Estimated by a model fitted to DFT

Within surrogate r2SCAN+rVV10, P-3m1 Ti2O(01-11) on R-3m HgIn(11-20) is found to have an ideal work of separation (W_sep) of 1.99 J/m^2. tetragonal titanium trialuminide (112) on a monoclinic hafnium triselenide (001) substrate was studied in surrogate r2SCAN+rVV10 (remark: this method failed a lab check: work of separation), where its ideal work of separation (W_sep) equals 1.08 J/m^2. F-43m TiCoSb(110) on F-43m LiZnN(110) was studied in surrogate r2SCAN+rVV10, where its ideal work of separation (W_sep) equals 2.11 J/m^2. hexagonal cadmium (0001) on a tetragonal niobium phosphide (103) substrate was studied in surrogate r2SCAN+rVV10, where its ideal work of separation (W_sep) equals 1.15 J/m^2. tetragonal niobium tetratelluride (110) on a cubic TiIr3 (110) substrate was studied in surrogate r2SCAN+rVV10, where its ideal work of separation (W_sep) equals 2.3 J/m^2. P-3m1 SrMg2As2(10-11) on Fm-3m MgO(100) was studied in surrogate r2SCAN+rVV10, where its ideal work of separation (W_sep) equals 0.51 J/m^2. P42/mnm MgH2(100) on Pnma GdAlO3(001) was studied in surrogate r2SCAN+rVV10, where its ideal work of separation (W_sep) equals 1.94 J/m^2. CsCl-type SmRh (111) on a hexagonal tantalum disilicide (0001) substrate was studied in surrogate r2SCAN+rVV10, where its ideal work of separation (W_sep) equals 3.94 J/m^2. P63/mmc Ru2B3(10-10) on P63/mmc WSe2(0001) was studied in surrogate r2SCAN+rVV10 (remark: this method failed a lab check: work of separation), where its ideal work of separation (W_sep) equals 0.96 J/m^2. Within surrogate r2SCAN+rVV10, P3121 IrGe4(10-11) on Pm-3m TiRe(100) is found to have an ideal work of separation (W_sep) of 4.29 J/m^2.